{"compound": "Fe5Ga3N", "space_group": "P63/mcm", "system": "(10-10) surface", "method": "ML-BEEF-vdW, on RPBE's structures", "adsorption energy of H by BEEF-vdW [eV]": -0.3}
{"compound": "KNbO3 (potassium metaniobate)", "space_group": "No. 221", "system": "(100) face", "method": "an ML model of the study of adsorption in HSE06+D4 (starting from r2SCAN's structures)", "adsorption energy of CO by HSE06+D4 [eV]": -0.5}
{"compound": "Pt15AlSn4", "space_group": "P4/mmm", "system": "(100) surface", "method": "ML-RPBE", "adsorption energy of H by RPBE [eV]": -0.5}
{"compound": "Ni4Cu4HfTa2(011) surface", "space_group": "No. 71", "method": "an ML model of the study of adsorption in HSE06+D4 (starting from r2SCAN's structures)", "adsorption energy of H by HSE06+D4 [eV]": -1.0}
{"compound": "Cu2Ga2Ti7LuN(0001) surface", "space_group": "No. 166", "method": "an ML model of the study of adsorption in HSE06+D4 (starting from r2SCAN's structures)", "adsorption energy of CO by HSE06+D4 [eV]": -3.4}
{"compound": "CuTa2(010) surface", "space_group": "No. 65", "method": "ML-DFT (r2SCAN)", "adsorption energy of COOH by r2SCAN [eV]": -2.4}
{"compound": "ZrNb2C3", "space_group": "Immm", "system": "(100) surface", "method": "ML-DFT (r2SCAN)", "adsorption energy of S by r2SCAN [eV]": -1.2}
{"compound": "RuCo3(0001) surface", "space_group": "No. 194", "method": "ML-DFT (r2SCAN)", "adsorption energy of F by r2SCAN [eV]": -0.7}
{"compound": "ZrBaN", "space_group": "P4/nmm", "system": "(001) surface", "method": "an ML model of the study of adsorption in HSE06+D4 (starting from r2SCAN's structures)", "adsorption energy of H by HSE06+D4 [eV]": -0.7}
{"compound": "SrTi2ZnAs4O12", "space_group": "P1", "system": "(011) surface", "method": "an ML model of the study of adsorption in HSE06+D4 (starting from r2SCAN+rVV10's structures)", "adsorption energy of O by HSE06+D4 [eV]": 2.5}
{"compound": "Fe9Y2La(10-14) surface", "space_group": "No. 166", "method": "ML-RPBE", "adsorption energy of OH by RPBE [eV]": -1.7}
{"compound": "BaGeO3", "space_group": "Pnma", "system": "(010) surface", "method": "ML-DFT (r2SCAN)", "adsorption energy of N by r2SCAN [eV]": 2.7}
{"compound": "Al2Ir3Fe(100) surface", "space_group": "No. 65", "method": "an ML model of the study of adsorption in HSE06+D4 (starting from r2SCAN+rVV10's structures)", "adsorption energy of O by HSE06+D4 [eV]": -0.3}
{"compound": "InZr2B2(40-41) surface", "space_group": "No. 187", "method": "an ML model of the study of adsorption in HSE06+D4 (starting from r2SCAN's structures)", "adsorption energy of H by HSE06+D4 [eV]": -1.3}
{"compound": "ZrMn2Al4In4Ge2", "space_group": "I4/mmm", "system": "(100) surface", "method": "ML-RPBE", "adsorption energy of N by RPBE [eV]": -0.7}
{"compound": "CuMn2O4", "space_group": "I41/amd", "system": "(100) surface", "method": "ML-RPBE", "adsorption energy of O by RPBE [eV]": 2.0}
{"compound": "Rh4SiBi(120) surface", "space_group": "No. 31", "method": "ML-RPBE", "adsorption energy of CO by RPBE [eV]": -2.0}
{"compound": "Mo26Pt2Co9(0001) surface", "space_group": "No. 164", "method": "an ML model of the study of adsorption in HSE06 (starting from r2SCAN's structures)", "adsorption energy of H by HSE06 [eV]": -0.7}
{"compound": "Ta7Sn3O20(010) surface", "space_group": "No. 9", "method": "ML-DFT (r2SCAN)", "adsorption energy of N by r2SCAN [eV]": -0.1}
{"compound": "Ti8Nb", "space_group": "I4/mmm", "system": "(111) surface", "method": "ML-DFT (r2SCAN)", "adsorption energy of O by r2SCAN [eV]": -3.5}
{"compound": "Y3Pt2In3", "space_group": "P6/mmm", "system": "(10-10) surface", "method": "ML-RPBE", "adsorption energy of N by RPBE [eV]": -1.0}
{"compound": "Ga5Ni5Ir3Pt2", "space_group": "Pm", "system": "(001) surface", "method": "ML-RPBE", "adsorption energy of H by RPBE [eV]": -0.4}
{"compound": "V3Si2Ag9Sb4Se20(114) surface", "space_group": "No. 71", "method": "ML-DFT (r2SCAN)", "adsorption energy of Cl by r2SCAN [eV]": -0.8}
{"compound": "Zr2Co3Zn5", "space_group": "Ibam", "system": "(101) surface", "method": "an ML model of the study of adsorption in HSE06 (starting from r2SCAN's structures)", "adsorption energy of CO by HSE06 [eV]": -1.9}